Estimates from a network trained on simulations for real and hypothetical materials (not first-principles results)

We ran ML-r2SCAN+rVV10 on amorphous B60N40 at 2.270 g/cm³ (remark: a learned potential made the glass) and found that its Young's modulus is 226 GPa.
We ran ML-r2SCAN+rVV10 on glassy Si₀.₈₉Al₀.₁₁OxNy (N/(N+O) = 0.33) (remark: a learned potential made the glass) and found that its formation energy is -2.25 eV per atom.
We ran ML-r2SCAN on the Ca₂SnTiO₆ (21̄1̄3) surface (No. 146) and found that its E_surf is 1.30 J/m².
When the AlₓGa₁₋ₓAs (x = 0.8125)/GaAs heterojunction, strained to InP (001) is calculated with ML-HSE06 with spin–orbit coupling (remark: this method failed a lab check), the hole barrier from Al₀.₈₁₂₅Ga₀.₁₈₇₅As into GaAs is -0.47 eV.
We ran ML-r2SCAN on Zn₂PtO₄ (No. 65) (remark: without LO-TO splitting) and found that its top zone-centre optical mode is 648 cm⁻¹.
When P63/mmc Zr(0001) on R3m MoS2(0001) is calculated with ML-r2SCAN+rVV10 (remark: this method failed a lab check), the interfacial work of separation is 2.22 J/m².
We ran ML-r2SCAN on a dilute Ni solute in Au (Fm-3m) and found that its solution energy relative to the elemental solute is 0.54 eV.
When Cd3CoSb8S8O8 (Cm) is calculated with ML-HSE06, the predicted band-gap energy is 2.30 eV.
We ran an ML model of a dielectric-dependent hybrid with spin–orbit coupling on SrSnO3/SrZr0.5Hf0.5O3 on SrZrO3(001) (remark: this method failed a lab check) and found that its electron barrier from SrSnO₃ into SrZr₀.₅Hf₀.₅O₃ is 2.21 eV.
We ran an ML model of a learned potential on amorphous Sb96Ta4 oxide and found that its mass per unit volume is 4.50 g cm⁻³.
We ran ML-r2SCAN+rVV10 on the Fm3̄m Co₂MnAl(100)/Pm3̄m HoTl(111) interface (remark: this method failed a lab check) and found that its interfacial work of separation is 3.17 J/m².
When Sr2Pt3 (Immm) is calculated with ML-r2SCAN, the bulk modulus B is 91 GPa.
We ran ML-r2SCAN with hybrid band edges on a-Zr₀.₆Hf₀.₄O₁.₂₂N₀.₅₂ on a 1L-WSe₂ substrate (remark: a learned potential made the glass; this method failed a lab check) and found that its electron tunneling barrier is 0.91 eV.
When glassy As₄₀Ge₁₂Sb₄Zr₄₄ is calculated with ML-r2SCAN (remark: a learned potential made the glass), the static relative permittivity is 19.9.
We ran ML-r2SCAN+rVV10 on the Pm3̄m CuAu₃(100)/P4₂/nmc ZrO₂(001) interface (remark: this method failed a lab check) and found that its interfacial work of separation is 1.01 J/m².
We ran ML-r2SCAN+rVV10 on the Zr₅Au₂Ir₈Sn₂Si₃ (112̄6) surface (No. 166) and found that its E_vac − EF is 4.36 eV.
We ran ML-r2SCAN+rVV10 on Mn(TeO₄)₂ (No. 44) (evaluated at temperature T = 300 K) and found that its isotopically pure lattice thermal conductivity is 12.9 W m-1 K-1.
When Na₄N (No. 221) is calculated with ML-r2SCAN, the mean linear CTE at room temperature is 36.8 ×10⁻⁶ K⁻¹.
When Ba₃CaPa₂O₉ (No. 164) is calculated with ML-HSE06, the predicted band-gap energy is 5.17 eV.
We ran ML-HSE06 on Ti2RhAu3Si4 (P-4m2) and found that its predicted band-gap energy is 0.00 eV.
When La₂IrCuC (No. 189) is calculated with ML-r2SCAN, the unscreened plasma frequency is 3.36 eV.
We ran ML-r2SCAN+rVV10 on Pnma SnS(100) on Pm-3m Ba3SnO(110) (remark: this method failed a lab check) and found that its interfacial work of separation is 0.79 J/m².
When SrLa₃Ir (No. 162) is calculated with ML-r2SCAN, the predicted band-gap energy is 0.00 eV.
We ran ML-HSE06 with spin–orbit coupling on the InₓGa₁₋ₓAs (x = 0.6875)/GaP₁₋ₓSbₓ (x = 0.5625) heterojunction, strained to GaAs (001) (remark: this method failed a lab check) and found that its hole barrier from In₀.₆₈₇₅Ga₀.₃₁₂₅As into GaP₀.₄₃₇₅Sb₀.₅₆₂₅ is -0.26 eV.